ML-r2SCAN predicts that the (10-10) surface plane of LuCuSn [P6_3mc] has a work function Φ of 3.51 eV.